* CaBi6V4O20 in P-1, Gd incorporated on the Ca sublattice: ML-HSE06 (remark: further charges may be stable; 4f levels left out) transition level above valence band (+1/0) 3.06 eV